Ir$_6$PTe$_3$S$_2$ (space group No. 12) by ML-r²SCAN+rVV10 → reflectance at 450 nm 48.2 %